Estimates, from a fitted model

ML-estimated work function Φ [electron-volts]
Y$_{2}$MgGe$_{2}$: 3.63
BaCuSe0.98S0.02F: 4.84
Na$_{3}$Ni(BO$_{2}$)$_{5}$: 4.28
Zr0.4Hf0.6C0.91: 3.98
La2Br3N: 4.22
Ho$_{0.9}$Tb$_{0.1}$: 3.15
Tb$_{0.1}$Ce$_{0.9}$B$_{6.2}$ (Pm$\bar{3}$m, #221): 2.67
NCu: 4.97
NbC$_{0.837}$N$_{0.093}$: 3.83
MgSi$_{6}$: 4.59
Sc3Si5: 4.19
La$_{0.3}$Sr$_{0.7}$B$_{6}$: 2.53
ZrS$_{0.99}$Te$_{1.01}$: 5.09
F (Im$\bar{3}$m, #229): 6.49
Ba$_{2}$O: 2.34
La$_{0.31}$Sr$_{0.69}$B$_{6}$: 2.53
Sn$_{0.4}$Yb$_{0.6}$: 3.32
CoCrOF: 4.49
Eu$_{2}$H$_{3}$I (P$\bar{3}$m1, #164): 3.22
NiO$_{2}$: 7.60
Nd$_{5}$Pt$_{2}$: 2.84
NSe$_{2}$ (Pmn2$_{1}$, #31): 4.86
La0.77Ca0.23B6: 2.64
Bi$_{11}$MnZn$_{14}$: 4.40
Rb$_{3}$P (Fm$\bar{3}$m, #225): 1.93
MnS3: 4.82
Mn0.02La0.98B5.86: 2.85
SnAs2S6: 5.13
Te$_{2}$As: 5.00
InPTeSe2: 5.13
Mo4Cl9: 5.00
MnSi$_{2}$: 4.57